formula, symmetry, theory, remark, result
film of BiNbO4 (010) on NaCl (110), -, ML-r2SCAN+rVV10, this method failed a lab check, work of separation 0.50 J m⁻²
As8P24Sn15TiZn16, P1, ML-r2SCANh, -, estimated electronic band gap 1.51 eV
amorphous La30Ge26Hf22Ti22 oxide, -, ML-DFT-r2SCAN, a learned potential made the glass, static dielectric constant ε0 18.3
Fm-3m Ir(111) on C2/c Ta2O5(100), -, ML-r2SCAN+rVV10, this method failed a lab check, work of separation 1.42 J m⁻²